Properties predicted by machine learning for possibly hypothetical materials

[ML-r²SCAN] Ga₁₄Ti [P4₂/mnm]: ρλ along the worst axis = 18.1 ×10⁻¹⁶ Ω m²
[ML-r²SCAN] KTP-type silver titanyl phosphate: average energy of the polar longitudinal-optic modes = 64.8 meV
[ML-r²SCAN] Au₄IrSr₅ [P4/mmm]: interband imaginary permittivity ε″ at 0.5 eV = 29.2
[ML-r²SCAN] VAl₃Pt₄La₂ [P-4m2]: ρ·λ = 24.2 ×10⁻¹⁶ Ω m²